Estimated by a model fitted to DFT

* wurtzite BeO, nearest-neighbour configuration of interstitial H and the W-on-Be substitution: ML-estimated HSE06 binding energy of the pair in charge state +4 -2.2 eV
* zinc-blende GaAs, Mg at a Ga site next to a F atom at an interstitial site: ML-HSE06 charge-conserving binding energy for Mg_Ga(-1) + F_i(-1) → Mg_Ga–F_i(-2) 0.01 eV
* diamond cubic Si, Si at an interstitial site and Ag occupying one Si site on neighbouring sites: ML-estimated HSE06 pair binding energy at total charge -1 2.84 eV
* β-Ga2O3, single Nb atom replacing Ga paired with the O interstitial at nearest-neighbour distance: estimated HSE06 reaction energy gain for Nb_Ga(+2) + O_i(0) → Nb_Ga–O_i(+2) 0.36 eV
* monoclinic HfO2, nearest-neighbor pair of W substituting for Hf and a C_Hf substitution: ML-estimated HSE06 binding energy with pair and constituents neutral 0.55 eV
* tetragonal rutile SnO2, single N atom replacing O in the first coordination shell of the Re-on-Sn substitution: surrogate HSE06 binding energy (positive if they attract) (Fermi level at the conduction band's bottom) 1.06 eV
* α-Al2O3 in R-3c, Cl_O-O_i pair: surrogate HSE06 binding energy (positive if they attract) (Fermi level at the conduction band's bottom) 0.94 eV
* wurtzite AlN, Sn at a site normally held by Al immediately neighbouring the Mg-on-Al substitution: ML-HSE06 energy lowering upon pairing, Mg_Al(-1) + Sn_Al(+1) → Mg_Al–Sn_Al(0) 0.56 eV
* monoclinic ZrO2 in P21/c, beryllium at a zirconium site paired with a chlorine atom at an interstitial site: surrogate HSE06 E_B (neutral) 2.99 eV
* zinc-blende SiGe, complex of the Ge vacancy and the N_Ge substitutional defect at nearest-neighbour separation, an ordered alloy: ML-HSE06 binding energy (positive if they attract) (Fermi level at the valence band's top) 0.64 eV
* α-quartz SiO2, single Sn atom replacing Si in the first coordination shell of Ca occupying one Si site: surrogate HSE06 neutral binding energy 0.88 eV
* wurtzite GaN in P63mc, Cr at an interstitial site directly beside an interstitial N atom: ML-estimated HSE06 binding energy (positive if they attract) (Cr_i(+1) + N_i(-1) → Cr_i–N_i(0)) 2.02 eV
* tetragonal SrTiO3, Li on Sr's site next to Y on Sr's site: surrogate HSE06 complex binding energy with E_F at mid-gap -0.09 eV
* bixbyite indium oxide, complex of a nitrogen substitutional on oxygen and vanadium in an interstitial position: ML-predicted HSE06 binding energy (positive if they attract) (N_O(+2) + vanadium_i(+3) → N_O–vanadium_i(+5)) -1.34 eV
* cubic ZnS, Ba_Zn-Be_Zn pair: ML-estimated HSE06 energy lowering upon pairing, Ba_Zn(0) + Be_Zn(0) → Ba_Zn–Be_Zn(0) 0.41 eV
* 3C-SiC, Cl_C-H_i complex: ML-HSE06 energy released by the reaction Cl_C(+2) + H_i(-1) → Cl_C–H_i(+1) 1.91 eV
* rhombohedral LaAlO3, Nb_Al substitution beside a Be_La substitution: surrogate HSE06 energy released by the reaction Be_La(+1) + Nb_Al(+2) → Be_La–Nb_Al(+3) 0.42 eV
* rock-salt MgO, first-neighbour pair formed by Ni substituting for Mg and an interstitial Mn atom: ML-estimated HSE06 charge-conserving binding energy for Ni_Mg(0) + Mn_i(+1) → Ni_Mg–Mn_i(+1) 0.78 eV
* zinc-blende ZnSe, Mg_Zn-V_Zn complex: ML-estimated HSE06 neutral-state association energy 0.23 eV
* HfZrO4 in Pc, 1NN complex of Sc substituting for Zr with Sc occupying one Zr site, an ordered alloy: ML-HSE06 binding energy (positive if they attract) (Fermi level at the conduction band's bottom) -0.15 eV
* α-SnO in P4/nmm, Zr on Sn's site next to interstitial Na: ML-estimated HSE06 binding energy (positive if they attract) (Fermi level at the conduction band's bottom) 0.04 eV
* alpha-quartz GeO2, Cr_i-Ge_i pair: ML-estimated HSE06 binding energy (positive if they attract) (Cr_i(0) + Ge_i(0) → Cr_i–Ge_i(0)) 1.59 eV
* h-BN, F_N-Ge_B complex: ML-HSE06 binding energy (positive if they attract) (Fermi level at the valence band's top) -1.6 eV
* germanium, complex of Zn on the Ge sublattice and P on the Ge sublattice at nearest-neighbour separation: ML-predicted HSE06 binding energy for all-neutral constituents 1.65 eV